- orthorhombic TlCuZnI₄ (I222), (010) surface plane: ML-r²SCAN E_surf 0.09 J m-2
- fcc Cu(100)/perovskite YScO₃(100): ML-r2SCAN+rVV10 with HSE06 band edges (remark: this method failed a lab check) φ_Bn 2.65 eV